- ZnIr2Al in Pnma: ML-r²SCAN Drude plasma energy ħΩ_p 4.78 eV
- MnN4Zn3 in Pmmm: ML-r²SCAN Drude plasma energy ħΩ_p 2.43 eV